Surrogate-model predictions

## monoclinic HfO2, nearest-neighbor pair of Sc on the Hf site and As in place of one Hf atom
ML-HSE06 results
remark: shallow levels aren't counted
E(+1/0) − E_VBM: 0.5 eV

## cubic GaAs, Ti at a site normally held by Ga in the first coordination shell of substitutional Na on the Ga site
surrogate HSE06 results
remark: shallow levels aren't counted
-1/-2 ionization level above the VBM: 1.31 eV

## 4H-SiC, complex of a Bi atom occupying a Si site and Ti in place of one Si atom
ML-estimated HSE06 results
remark: shallow levels aren't counted
+1/-1 charge-state transition energy above the VBM: 2.33 eV

## wurtzite GaN, Ba on Ga's site next to N on Ga's site
estimated HSE06 results
remark: shallow levels aren't counted
(+2/+1) level measured from the valence band maximum: 0.38 eV